Estimated by a model fitted to DFT

At the ML-estimated r²SCAN+rVV10 level, I4/mmm Pt2Si(100) on R-3m Cs2O(10-14) (remark: this method failed a lab check: work of separation) shows an ideal work of separation (W_sep) of 0.9 J/m^2.
According to ML-estimated r²SCAN+rVV10, Pm-3m FeNi3(100) on Cmcm CaSO4(010) (remark: this method failed a lab check: work of separation) has an ideal work of separation (W_sep) of 0.6 J/m^2.
At the ML-estimated r²SCAN+rVV10 level, baryte-structured BaSO4(100) with an Al(111) overlayer (remark: this method failed a lab check: a work of adhesion's change between two substrates) shows a separation work of 0.6 J/m^2.
At the ML-estimated r²SCAN+rVV10 level, P42/mnm MnO2(100) on Pnma GaO2H(100) shows an ideal work of separation (W_sep) of 1.9 J/m^2.
At the ML-estimated r²SCAN+rVV10 level, Ti-ended 211 MAX-structured Ti2SC(0001) with a Hf(0001) overlayer (remark: this method has passed no lab check, and failed one on pairs that react) shows a separation work of 3.9 J/m^2.
According to ML-estimated r²SCAN+rVV10, P6/mmm ZrB2(0001) on Fm-3m Ir(100) has an ideal work of separation (W_sep) of 6.9 J/m^2.
At the ML-estimated r²SCAN+rVV10 level, Pm-3m HfIr3(111) on P42/mnm TiO2(101) (remark: this method failed a lab check: work of separation) shows an ideal work of separation (W_sep) of 2.2 J/m^2.
According to ML-estimated r²SCAN+rVV10, C2 Ni5Ge3(110) on Pm-3m LiTl(100) has an ideal work of separation (W_sep) of 2.1 J/m^2.
According to ML-estimated r²SCAN+rVV10, I-4 Zr3Te(100) on P6_3/mmc Nb2GaC(0001) has an ideal work of separation (W_sep) of 3.3 J/m^2.
At the ML-estimated r²SCAN+rVV10 level, Cmcm BaPdS2(010) on Fm-3m TmN(100) shows an ideal work of separation (W_sep) of 0.7 J/m^2.
According to ML-estimated r²SCAN+rVV10, Pbcn Mo2C(101) on Fm-3m ScS(100) has an ideal work of separation (W_sep) of 2.8 J/m^2.
At the ML-estimated r²SCAN+rVV10 level, Pbam Y4C5(110) on P6_3/mmc Zr(10-10) shows an ideal work of separation (W_sep) of 2.6 J/m^2.